Ga3IrS3SeSn4 (P-1, No. 2) / ML-r2SCAN+rVV10 / vibrational Helmholtz energy A<sub>vib</sub> at 50 K: 29.4 meV atom⁻¹
LiSr3NbO6 (R-3c) / ML-r2SCAN / calculated density: 4.91 g/cc